Machine-learning estimates, not calculations

Formula & Method & Remark & Result \\
\hline
PtSb(10$\bar{1}$1) with a ZrTe$_5$(010) overlayer & estimated r²SCAN+rVV10 & - & separation work 0.84 J/m^2 \\
I4/mmm Ba2PbO4(001) on I-42d AgAlSe2(101) & estimated r²SCAN+rVV10 & - & separation work 1.14 J/m^2 \\
MgAu(111) with a bcc W(110) overlayer & estimated r²SCAN+rVV10 & - & separation work 3.09 J/m^2 \\
Fm-3m PbTe(100) on Aea2 Si2CN4(100) & estimated r²SCAN+rVV10 & - & separation work 0.68 J/m^2 \\
BaMoO$_3$(100) with a HfRu(100) overlayer & estimated r²SCAN+rVV10 & - & separation work 3.36 J/m^2 \\
Al(001) deposited on PbWO$_4$(001) & estimated r²SCAN+rVV10 & this method failed a lab check: a work of adhesion's change between two substrates & ideal work of separation (W$_{sep}$) 0.93 J/m^2 \\
Fd-3m PrPt2(110) on P-62m TaN(10-11) & estimated r²SCAN+rVV10 & - & separation work 2.95 J/m^2 \\
Pm-3m HfRu(100) on P63/mmc SrAgP(0001) & estimated r²SCAN+rVV10 & this method failed a lab check: work of separation & separation work 2.63 J/m^2 \\
I4/mcm CuAl2(211) on Fm-3m ScSb(100) & estimated r²SCAN+rVV10 & - & separation work 1.32 J/m^2 \\
MgO(100) with a Co$_2$MnGa(100) overlayer & estimated r²SCAN+rVV10 & this method failed a lab check: work of separation & separation work 1.81 J/m^2 \\
Ta$_2$AlC(0001) with a MnPd(110) overlayer & estimated r²SCAN+rVV10 & - & separation work 4.34 J/m^2 \\
Ru$_2$Si(001) with a cubic TaN(100) overlayer & estimated r²SCAN+rVV10 & - & separation work 3.46 J/m^2 \\
δ-NbN(100) with a ThIr$_5$(10$\bar{1}$0) overlayer & estimated r²SCAN+rVV10 & - & separation work 3.37 J/m^2 \\
I4/mmm TiAl3(001) on R-3m RbNdSe2(0001) & estimated r²SCAN+rVV10 & this method failed a lab check: work of separation & separation work 0.38 J/m^2 \\
Pnnm NiSb2(101) on F-43m AlSb(100) & estimated r²SCAN+rVV10 & this method failed a lab check: work of separation & separation work 1.25 J/m^2 \\
Hf$_2$Te(001) with an YSi(010) overlayer & estimated r²SCAN+rVV10 & - & separation work 1.33 J/m^2 \\
Xe(111) with a TaGe$_2$(0001) overlayer & estimated r²SCAN+rVV10 & this method failed a lab check: work of separation & separation work 0.29 J/m^2 \\
Ag$_2$F(10$\bar{1}$0) with a Zr$_2$Ni(101) overlayer & estimated r²SCAN+rVV10 & - & separation work 3.47 J/m^2 \\
I4/mmm La2BiO2(101) on P63mc ZnO(10-10) & estimated r²SCAN+rVV10 & this method failed a lab check: work of separation & separation work 1.21 J/m^2 \\
c-BN(110) with a Nb$_5$Se$_4$(110) overlayer & estimated r²SCAN+rVV10 & this method failed a lab check: work of separation & separation work 0.85 J/m^2 \\
ScGe(001) with a Pd(100) overlayer & estimated r²SCAN+rVV10 & - & separation work 3.93 J/m^2 \\
Gd$_3$NbO$_7$(010) with a NbPd$_3$(001) overlayer & estimated r²SCAN+rVV10 & this method failed a lab check: work of separation & separation work 1.44 J/m^2 \\
Fm-3m NaH(100) on R-3m B6O(01-12) & estimated r²SCAN+rVV10 & - & separation work 1.54 J/m^2 \\
Li$_3$P(0001) with a Cu(111) overlayer & estimated r²SCAN+rVV10 & this method failed a lab check: work of separation & separation work 1.18 J/m^2 \\